ML-r²SCAN gives Ba2SiSe3F2 (P21, monoclinic) (at 300 kelvin) a ρc_v of 1.48 MJ/(m³ K). ML-r²SCAN gives Ca7Y3Sn7Ir9Au7 (Cmc21) a formation energy per atom including spin-orbit coupling of -0.71 eV/atom. ML-r²SCAN+rVV10, against HSE06's band edges predicts that interstitial Ga in AgSi2P3 (Cmc21) has a depth of the defect's deepest level from the nearer band edge of 0.53 eV. ML-r²SCAN shifted to the HSE06 gap predicts that Cs2TiVS6 (P-3m1, trigonal) has a long-wavelength birefringence of 0.96. ML-r²SCAN with spin–orbit coupling predicts that Na3CrO4F (P-43m) has a linear-in-k valence-band spin-splitting parameter of 0.0004 eV Å. ML-r²SCAN+rVV10 gives a-Sb0.08Se0.53S0.39 (remark: a learned potential made the glass) a mean coordination number (MCN) of 2.1. ML-r²SCAN with spin–orbit coupling predicts that SrYNpTe6 (P-31c, trigonal) has a linear-in-k valence-band spin-splitting parameter of 0.0000 eV Å. ML-r²SCAN predicts that Nb3Si2 (P4/mbm, tetragonal) has a bare conduction-electron plasma energy E_p of 3.91 eV.